{"compound": "C5H9N2O8Yb", "space_group": "C2221", "method": "ML-HSE06 hybrid DFT", "electronic permittivity": 2.4}
{"compound": "Fm-3m BaF2(110) deposited on Pm-3m SrZrO3(100)", "method": "ML-r²SCAN+rVV10", "remark": "this method failed a lab check", "work of separation [J/m²]": 1.1}
{"compound": "P63/mmc MoS2(0001)/Fm-3m NaBr(110) heterojunction", "method": "ML-r²SCAN+rVV10 with HSE06 band edges", "valence offset (film less substrate) [eV]": 1.2}
{"compound": "monoclinic PdRh3Te8", "space_group": "C2/m", "method": "ML-r²SCAN+rVV10", "bulk modulus [GPa]": 62}